Machine-learning estimates, not calculations

## Pd(001)/NbO(110) (niobium monoxide type)
surrogate r2SCAN+rVV10 results
remark: this method has passed no lab check, and failed one on pairs that react
ideal work of separation: 3.64 J m⁻²

## P-62m Pt2Ge(11-21) on P63/mmc Ti3Al(0001)
surrogate r2SCAN+rVV10 results
ideal work of separation: 4.45 J m⁻²

## Fe(110) on Li2O(111) (antifluorite structure)
surrogate r2SCAN+rVV10 results
remark: this method failed a lab check: a work of adhesion's change between two substrates
ideal work of separation: 0.77 J m⁻²

## wolframite InNbO4(11-1)/monoclinic ZnWO4(111)
surrogate r2SCAN+rVV10 results
ideal work of separation: 1.16 J m⁻²

## cubic YPd3(110)/tetragonal CuAu(110)
surrogate r2SCAN+rVV10 results
ideal work of separation: 3.08 J m⁻²

## rhombohedral Ge4As2Te7(0001)/zinc-blende ZnTe(111)A
surrogate r2SCAN+rVV10 results
ideal work of separation: 0.3 J m⁻²

## cubic TmMg(110)/marcasite-type NiSb2(010)
surrogate r2SCAN+rVV10 results
ideal work of separation: 2.63 J m⁻²

## tetragonal AgAlSe2(110)/tetragonal CuInS2(101)
surrogate r2SCAN+rVV10 results
ideal work of separation: 0.59 J m⁻²